# Properties predicted by machine learning for known or invented materials

formula  functional  work of adhesion W_adh for rigid separation [J/m²]
CuZn(110)–1L PdS2 interface  ML-r²SCAN+rVV10  1.00
monolayer BiOBr on IrTe2  ML-r²SCAN+rVV10  0.23
monolayer α-In2Se3 (octahedral In down) on Pd(111)  ML-r²SCAN+rVV10  1.64
monolayer antimonene on Ru(10-11)  ML-r²SCAN+rVV10  2.75
monolayer MoSSe (S side down) on Cu3Au(111)  ML-r²SCAN+rVV10  0.85
RuO2(110)–1L MoS2 interface  ML-r²SCAN+rVV10  0.41
monolayer h-BN on As(0001)  ML-r²SCAN+rVV10  0.24
monolayer GaS on ZrSiTe  ML-r²SCAN+rVV10  0.24
Ag(110)–1L WSSe (S side down) interface  ML-r²SCAN+rVV10  0.73
Ti2CCl2–1L phosphorene interface  ML-r²SCAN+rVV10  0.26
TaN(110)–1L MoSSe (S side down) interface  ML-r²SCAN+rVV10  1.85
Ru(10-10)–1L GaTe interface  ML-r²SCAN+rVV10  1.61
monolayer TiS3 on Ir(111)  ML-r²SCAN+rVV10  2.11
TiS2–1L Bi2Se3 interface  ML-r²SCAN+rVV10  0.25
monolayer MoTe2 on VSe2  ML-r²SCAN+rVV10  0.34
graphite–1L PdSe2 interface  ML-r²SCAN+rVV10  0.33
Pd(110)–1L antimonene interface  ML-r²SCAN+rVV10  3.13
Bi(01-12)–1L Sb2Te3 interface  ML-r²SCAN+rVV10  0.36
In(101)–1L ZrNCl interface  ML-r²SCAN+rVV10  0.32
monolayer BiOBr on VTe2  ML-r²SCAN+rVV10  0.23
PdTe2–1L HfSe2 interface  ML-r²SCAN+rVV10  0.26
monolayer GaS on Cr(100)  ML-r²SCAN+rVV10  4.68
NbC(100)–1L h-BN interface  ML-r²SCAN+rVV10  0.41